| crystal | space group | system | functional | remark | result |
|---|---|---|---|---|---|
| LaRhPd11 | C2/m | - | ML-r²SCAN | - | G 46.5 GPa |
| Ra4LaAsSe4 | I4/mmm | - | ML-r2SCAN+rVV10 | - | predicted band gap 0.67 eV |
| La2MnTl4Re2O14 | P1 | - | ML-r²SCAN | - | formation enthalpy -2.00 eV per atom |
| SnTi3O8 | Ia-3 | - | ML-HSE | - | high-frequency dielectric constant 5.66 |
| Ba6Sn3S4O8 | C222 | - | ML-r²SCAN | - | direction-averaged phonon thermal conductivity of the isotopically pure crystal at room temperature from the Boltzmann transport equation with r2SCAN 1.27 W m-1 K-1 |
| Pd7Se2(001) contact on BiOI(001) | - | - | ML-r2SCAN+rVV10 with HSE06 band edges | this method failed a lab check | Schottky barrier to the conduction band -0.27 eV |
| Ba7Sr8MgI32 | P21/c | (101) surface | ML-r²SCAN | - | IP 6.23 eV |
| W5O14F2 | Cm | - | ML-r2SCAN+rVV10 | - | G 57 GPa |
| Pb2IrAg3 | R-3m | (10-17) surface | ML-r²SCAN | - | vacuum work function 4.07 eV |
| Mn2InGa2 | Cmmm | - | ML-r2SCAN, quasi-harmonic to first order | - | r²SCAN orientation-averaged coefficient of linear thermal expansion at room temperature 18.8 10⁻⁶/K |
| amorphous S67La33 oxide | - | - | ML-r²SCAN | a learned potential made the glass | per-atom formation energy -2.63 eV per atom |
| (110)-oriented AgPS3 surface | C2/m | - | ML-r2SCAN+rVV10 | - | IP 5.97 eV |
| BaLaAuS3 | Pnma | - | ML-r2SCAN+rVV10 | - | effective hole mass 1.13 m0 |
| PtTi gate electrode on a-HfO2 | - | - | ML-r²SCAN | a learned potential made the glass; this method failed a lab check | metal gate effective work function 3.77 eV |
| a-Ga0.4Ge0.3Te0.3 | - | - | ML-r2SCAN+rVV10 | a learned potential made the glass | mass density 5.40 g/cc |
| Ca4TiN4 | P-1 | Ni_Ti | ML-HSE | further charges may be stable | acceptor ionization energy (-1/0) 1.21 eV |
| Sr2SnGe3S6 | R-3 | V_Ge | ML-HSE | further charges may be stable | acceptor ionization energy (-1/0) 0.48 eV |
| amorphous Si16Ga15As9Se60 | - | - | an ML model of a learned potential | - | mass density 3.84 g/cc |
| Be5PoTe4 | R3m | V_Be, growth conditions giving the lowest defect formation energy | ML-r2SCAN+rVV10 with HSE06 band edges | further charges may be stable | formation energy (EF = Eg/2) 0.10 eV |
| TiNiHf | I4/mmm | - | ML-r²SCAN | - | predicted band gap 0.00 eV |
| CrGaAg2O4 | P-1 | at 300 K | ML-r²SCAN | - | lattice thermal conductivity κl in the absence of isotopic disorder 24.1 W m-1 K-1 |
| AgVS3 | R3c | - | ML-r²SCAN | - | static εr 30.2 |
| aluminum monophosphide | P6_3mc | Sm incorporated on the Al sublattice | ML-HSE | further charges may be stable; 4f levels left out | acceptor ionization energy (-1/0) 2.77 eV |
| Sc3Ir3BSb2 | P-62m | - | ML-r²SCAN | - | predicted band gap 0.00 eV |
| BiZn2NbO6 | R3 | - | ML-HSE | - | high-frequency dielectric constant 4.99 |
| Sc3CoNi3Pd2 | P-62m | - | ML-r²SCAN | - | plasma energy 2.97 eV |
| Ba10Ga4Bi8MoN | P1 | - | ML-r2SCAN+rVV10 | - | bulk elastic modulus 29.8 GPa |
| a-SiMgOxNy (Si:Mg = 55:45, O:N = 88:12) | - | - | ML-r²SCAN | a learned potential made the glass | predicted electronic band gap taking tail states into account 3.62 eV |
| (001)-oriented CaPd8Al4 surface | I4/mmm | - | ML-r²SCAN | - | vacuum work function 3.75 eV |
| RhPtCu6 | P4/mmm | - | ML-r²SCAN | - | plasma energy 5.31 eV |
| 1L ZrSe3 in contact with Cu(100) | - | - | ML-r2SCAN+rVV10 | - | unrelaxed separation energy per unit area 1.57 J/m2 |
| AlxGa1−xSb (x = 0.875)/AlAs1−xSbx (x = 0.375), strained to ZnTe (001) | - | - | ML-HSE06 with spin–orbit coupling | this method failed a lab check | valence band offset Ev(Al0.875Ga0.125Sb) − Ev(AlAs0.625Sb0.375) 0.34 eV |